Machine-learning estimates, not calculations

ML-HSE06 gives Si on O's site next to interstitial Ni in beta-Ga2O3 (space group C2/m) (remark: shallow levels aren't counted) a ε(+4/+2) measured down from the conduction band edge of 2.47 eV.